TiMoPd6 in Pmm2
functional: ML-r2SCAN
plasma frequency: 3.4 eV